| formula | symmetry | functional | result |
|---|---|---|---|
| HfZrNbRuRh | #111 | ML-r2SCAN meta-GGA | ε_2 at 0.75 eV excluding the intraband (Drude) term 51.1 |
| PrFe19Sb6As18 | R-3m | ML-r2SCAN meta-GGA | bulk resistivity × electron mean free path 49.5 ×10⁻¹⁶ Ω m² |
| Ba6Rh2Sn | #12 | ML-r2SCAN meta-GGA | reflectance at 633 nm 43.3 % |
| Er3Ti4Ge4 | Immm | ML-r2SCAN meta-GGA | spectral position of the reflectivity minimum 554 nm |
| Y3Hf2Co5Ni4P3 | P1 | ML-r2SCAN meta-GGA | absorption cross section per unit volume of a small sphere in water from 400 to 700 nm 14.9 μm²/μm³ |
| Ra4Ir2O9 | #10 | ML-r2SCAN meta-GGA | density 9.4 g/cc |
| Zr2Pd4In3 | #87 | ML-r2SCAN meta-GGA | ε_2 at 0.5 eV excluding the intraband (Drude) term 42.4 |
| Si2TiN4 | #55 | ML-r2SCAN meta-GGA | cohesive energy E_c 6.01 eV atom⁻¹ |